Crystal; Space group; Theory; Remark; Result
Ta₂C(0001) on top of CuInS₂(103); -; ML-r2SCAN+rVV10 with HSE06 band edges; this method failed a lab check; n-SBH 0.24 eV
Sn₂TePt₃C₆S₂₄; P1; ML-DFT-r2SCAN; -; ΔHf -0.08 eV per atom
Fe(110)–Zr-ended CaZrO₃(010) interface; -; ML-r2SCAN+rVV10 with HSE06 band edges; -; n-SBH 2.04 eV
amorphous Ga50In31Zn19 oxide; -; ML-r2SCAN+rVV10; a learned potential made the glass; mass density (ρ) 5.85 g/cc